Estimates, from a fitted model

For each compound: ML-estimated thermal conductivity λ [W/(m K)]; ML-estimated mean atomic volume [Å³]; ML-estimated melting point [K]; ML-estimated energy of formation [eV/atom]; ML-estimated Debye temperature [kelvin]
Sn$_{4}$Cu$_{10}$Cs$_{6}$Te$_{17}$, 0.71 33.0 900 -0.49 153
Pnma Nb$_{3}$S$_{5}$, 3.59 17.75 1700 -1.24 353
NaSb4F13, 0.82 16.09 590 -2.46 223
Ba$_{0.6}$F$_{2}$Pb$_{0.4}$, 1.34 18.24 1300 -3.43 243
FeLuSb, 4.77 20.4 1700 -0.62 251
Cs$_{3}$Bi$_{0.94}$P$_{0.06}$, 0.456 49.9 810 -0.49 97.6
Al4CCl6O, 1.85 23.6 710 -1.66 254
BiCdSCl$_{2}$, 0.60 25.2 870 -0.88 180
KAl$_{0.99}$In$_{0.01}$Te$_{2}$, 1.04 32.4 1100 -0.96 172
La$_{2.8}$Ba$_{1.2}$Se$_{7}$S, 0.78 27.5 1500 -1.88 227
germanium carbide (GeC), 536 11.92 2000 0.12 741
CrScAs$_{3}$, 4.40 17.60 1300 -0.66 331
CeSi$_{2}$O$_{6}$, 5.7 13.26 1600 -3.31 470
LaCrPbO$_{4.9}$Se$_{0.1}$, 1.63 14.75 1600 -2.42 313
BeScH$_{5}$, 9.5 7.74 950 -0.30 706
P21/c CoAsSb, 7.8 17.61 1300 -0.26 405